formula & theory & remark & ideal work of separation [J/m^2] \\
\hline
bilayer HfI2 & ML-r²SCAN+rVV10 & this method failed a lab check & 0.257 \\
BiS$_{2}$ homobilayer & ML-r²SCAN+rVV10 & this method failed a lab check & 0.374 \\
LuSCl homobilayer & ML-r²SCAN+rVV10 & this method failed a lab check & 0.221 \\
CrSbS$_{3}$ homobilayer & ML-r²SCAN+rVV10 & this method failed a lab check & 0.328 \\